Surrogate-model predictions

ML-predicted HSE06 gives the nearest-neighbour configuration of Ca on the Hf sublattice and the Na_i defect in polar orthorhombic HfO2 a binding energy when E_F lies at mid-gap of 0.63 eV. ML-HSE06 predicts that a Cd atom occupying a Zr site next to Ga substituting for Zr in HfZrO4 [Pc] (an ordered alloy) has a binding energy of the +1 complex of 0.94 eV. ML-estimated HSE06 predicts that a complex of a Ge_Al substitution and an extra, interstitial cobalt atom in wurtzite AlN has an association energy for Ge_Al(+1) + Co_i(0) → Ge_Al–Co_i(+1) of 0.29 eV. ML-HSE06 predicts that I substituting for Ge adjacent to the As-on-Si substitution in zinc-blende SiGe (an ordered alloy) has a binding energy for E_F pinned at the conduction band's bottom of 0.99 eV. ML-predicted HSE06 gives an extra, interstitial manganese atom next to a Na_i interstitial in α-Al2O3 a binding energy of the +1 complex of 0.34 eV. ML-estimated HSE06 predicts that substitutional Fe on the Zr site directly beside Ga substituting for Zr in m-ZrO2 has a binding energy of the 0 complex of 0.47 eV. ML-estimated HSE06 predicts that Sc occupying one Ge site as a nearest neighbour of a vacant O site in quartz-type GeO2 (remark: shallow levels aren't counted) has a ε(+1/-1) referenced to the valence band edge of 3.56 eV. ML-predicted HSE06 gives B on W's site next to Y on W's site in 2H-WS2 [P63/mmc] a binding energy, neutral complex from neutral partners of 1.49 eV. estimated HSE06 gives the F_S-V_S pair in zinc-blende ZnS a complex binding energy with E_F at the valence band's top of -0.48 eV. ML-r2SCAN predicts that mobile interstitial Co in charge state 0 in SiC [F-43m] (3C) has an activation energy for migration of 1.61 eV. ML-estimated HSE06 gives yttrium at a cadmium site beside a bromine atom occupying a tellurium site in zinc-blende CdTe a binding energy for all-neutral constituents of 0.11 eV. estimated HSE06 gives the first-neighbour pair formed by substitutional Ti on the Mg site and the C_O substitutional defect in rock-salt MgO a binding energy (positive if they attract) (C_O(-1) + Ti_Mg(+1) → C_O–Ti_Mg(0)) of 2.5 eV. ML-estimated HSE06 gives an arsenic atom occupying an oxygen site paired with substitutional potassium on the zinc sublattice in wurtzite ZnO (remark: shallow levels aren't counted) a -1/-2 thermodynamic level below the CBM of 0.11 eV. ML-estimated HSE06 gives a single As atom replacing O and one B atom in place of a host Ga atom side by side in InGaZnO4 [P2/m] (an ordered alloy) (remark: shallow levels aren't counted) a +1/0 level relative to the VBM of 1.98 eV. ML-HSE06 predicts that a complex of interstitial Mn and In at an interstitial site at nearest-neighbour separation in CuAu-I ordered InGaAs2 (an ordered alloy) has a binding energy (positive if they attract) (In_i(+1) + Mn_i(0) → In_i–Mn_i(+1)) of 0.5 eV. ML-estimated HSE06 predicts that one Ni atom in an interstitial position adjacent to Lu occupying one In site in zinc-blende InP has a E_B (neutral) of 0.13 eV. surrogate HSE06 predicts that the 0 state of Ar interstitial in bixbyite Y2O3 has an energy barrier for diffusion (excluding formation) of 1.28 eV. estimated HSE06 predicts that the H interstitial as a nearest neighbour of Si occupying one S site in 2H-MoS2 (remark: shallow levels aren't counted) has a position of the +1/0 level above the VBM of 0.03 eV. surrogate HSE06 predicts that Ta_int [+3] in GaP [F-43m] (zinc-blende) has a migration barrier of 1.8 eV. surrogate r2SCAN gives Ba_int with charge +2 in bulk 2H-WSe2 a kinetic barrier to long-range diffusion of 1.7 eV. ML-predicted HSE06 predicts that one Mg atom in place of a host Ga atom next to interstitial Fe in β-Ga2O3 has a binding energy of the 0 complex of 0.6 eV. surrogate HSE06 gives a single P atom replacing N adjacent to Y at a site normally held by Ga in wurtzite GaN an energy lowering upon pairing, P_N(+1) + Y_Ga(0) + 4 h⁺ → P_N–Y_Ga(+5) of 0.24 eV. ML-HSE06 gives N on C's site next to interstitial O in diamond a binding energy of the pair in charge state -1 of 4.77 eV. ML-predicted HSE06 gives an interstitial Cl atom in the first coordination shell of the C-on-O substitution in hexagonal La2O3 a binding energy with pair and constituents neutral of 1.86 eV. ML-predicted HSE06 predicts that a complex of an As_Si substitution and a Mn interstitial in diamond cubic Si [Fd-3m] has an equilibrium binding energy at mid-gap of -0.3 eV. ML-estimated HSE06 predicts that Y in place of one Si atom paired with a V_O vacancy in low quartz (SiO2) has a complex binding energy for total charge -1 of 0.88 eV. ML-DFT (r2SCAN) gives interstitial vanadium diffusion in ZnTe (zinc telluride) [F-43m] (zinc-blende, +1 charge state) a migration barrier of 0.6 eV. estimated r2SCAN gives interstitial Lu diffusion in TiO2 [P42/mnm] (rutile, charge +3) a migration enthalpy of 1.48 eV. ML-estimated r2SCAN predicts that interstitial Br with charge +1 in ZnSe (zinc-blende) has a rate-limiting migration barrier of 0.68 eV. ML-estimated r2SCAN predicts that diffusing Mn interstitials in the 0 charge state in zinc-blende GaAs has a migration barrier of 0.59 eV. surrogate HSE06 gives the Cr interstitial next to substitutional Si on the Sr site in tetragonal SrTiO3 a pair binding energy (Si_Sr(+1) + Cr_i(+1) → Si_Sr–Cr_i(+2)) of 0.81 eV. ML-estimated HSE06 predicts that B in place of one Si atom next to Fe in place of one Si atom in β-Si3N4 has a binding energy (positive if they attract) (Fermi level at the valence band's top) of 0.52 eV.